Machine-learning estimates, not calculations

{"compound": "LiTl(110) [Pm-3m]/AgLaOS(001) [P4/nmm]", "method": "ML-r²SCAN+rVV10", "remark": "this method failed a lab check: work of separation", "work of separation [J/m²]": 1.67}
{"compound": "TiSi2(001) [Fddd]/LaCu2(0001) [P6/mmm]", "method": "ML-r²SCAN+rVV10", "work of separation [J/m²]": 3.28}